Estimates only: a machine-learned model predicted what each named method would give, and no value below is a calculation or measurement. Some random noise has been added.

When the W interstitial located at the SiGe(001)/amorphous Ca0.8Ge0.2O1.2 boundary (remark: an idealized interface; a learned potential made the glass) is treated with surrogate r2SCAN, the interface segregation energy (lowest-energy interface site minus semiconductor bulk site) is -0.3 eV.
Property: interface segregation energy (referenced to the dopant inside the semiconductor, negative if the best interface site attracts it); system: Bi substituting for Si where TiIr (relaxed from COD 1523519) meets Si(110) (remark: an idealized interface); surrogate r2SCAN value: -1.2 eV.
In surrogate r2SCAN, the dopant segregation energy associated with Se substituting for Si at the Si(111) face beneath a layer of Ni2B (remark: an idealized interface) is about -1.4 eV.
Going by surrogate r2SCAN, the segregation energy (energy change on moving the dopant from inside the semiconductor to its most stable interface site) for the Rh2Si (Co2Si type)/Si(111) interface with vanadium at an interstitial site (remark: an idealized interface) should be -2.4 eV.
Based on surrogate r2SCAN, the best-site segregation energy for an extra Au atom between lattice sites at the Si(111) face beneath a layer of YGe (CrB type) (remark: an idealized interface) is estimated at about -3.3 eV.
The surrogate r2SCAN functional places the interfacial segregation energy (energy at the preferred interface site, taking the semiconductor interior as zero) for B substituting for Si at the interface between VGe2 (CrSi2 type) and Si(110) (remark: an idealized interface) at about -0.7 eV.
The interfacial dopant segregation energy that surrogate r2SCAN assigns to substitutional In on the Ge site at an interface site in the IrGe (MnP type)/Ge(110) stack (remark: an idealized interface) is about -1.2 eV.
In the case of the Au interstitial placed at the LaGe-on-Ge(110) interface (remark: an idealized interface), the best-site segregation energy from surrogate r2SCAN is -2.7 eV.
In the case of Sb on a host lattice site where TiC meets Si(111) (remark: an idealized interface), the segregation energy (best interface site versus semiconductor bulk, negative values favour pile-up) from surrogate r2SCAN is about -1.2 eV.
If surrogate r2SCAN is used for Se at a site normally held by Si at the interface of Si(001) with an overlayer of CaGe (remark: an idealized interface), the resulting segregation energy is -2.63 eV.
